Output of a DFT surrogate for materials that may not exist (not calculations)

We ran ML-r²SCAN on GaZn3Ti4 [Pmmm, #47] and found that its ε2 at 1.25 eV excluding the intraband (Drude) term is 21.6.

We ran ML-r²SCAN+rVV10 on Ba2Au4GeSb3 [P-4m2] and found that its ε2 at 1.25 eV excluding the intraband (Drude) term is 15.8.